ML estimates for materials that may not exist (not calculations).

compound  space group  theory  remark  result
MgNiY$_{2}$O$_{6}$  P2$_{1}$/c, no. 14  ML-HSE06  -  electronic permittivity 5.19
amorphous N62Al27Pb11 oxide  -  ML-r2SCAN+rVV10  a learned potential made the glass  formation energy -1.67 eV/atom